Rough figures, taken from calculations and perturbed at random

crystal	space group	case	method	result
monoclinic ordered Hf₀.₅Zr₀.₅O₂	Pc, No. 7	complex formed by interstitial hydrogen and an yttrium atom occupying a zirconium lattice site, an ordered alloy	approximate HSE06	Eb (positive if bound) for EF at the CBM 0.05 eV
wurtzite AlN	P63mc	Be on Al's site next to S on N's site	approximate HSE06	Eb (positive if bound) for (Be_Al-S_N)• from Be_Al× + S_N• 1.11 eV